| formula | space group | system | theory | remark | formation energy E_f of the defect with charge -1 for a Fermi level at the top of the valence band [eV] |
|---|---|---|---|---|---|
| Sr2GaGeN | P21/m | C on N's site, in the growth that favours it most | ML-r²SCAN with HSE06 band edges | further charges may be stable | 2.54 |
| cubic ThO2 | Fm-3m | Sm-for-Th substitution, in the growth that favours it most | ML-r²SCAN with HSE06 band edges | further charges may be stable | 2.27 |